Output of a DFT surrogate:

SrLaAgTeSe2 (space group Cmcm) / ML-r²SCAN+rVV10 / formation energy -1.67 eV per atom